These calculated values have been blurred a little, so none is exact

Crystal & Space group & Case & Method & Result \\
\hline
HfSiO4 & I41/amd & Br migration by the interstitial mechanism, zircon-type, charge +1 & approximate r2SCAN meta-GGA & energy barrier for migration along [0 0 1] 0.54 eV \\
YF3 & Pnma & Ga migration by the interstitial mechanism, orthorhombic, charge +3 & approximate r2SCAN meta-GGA & energy barrier for migration along [0 1 0] 1.98 eV \\
orthorhombic Si₂N₂O & - & Alᵢ diffusion, 1+ charge state & approximate r2SCAN meta-GGA & energy barrier for migration along [0 0 1] 0.53 eV \\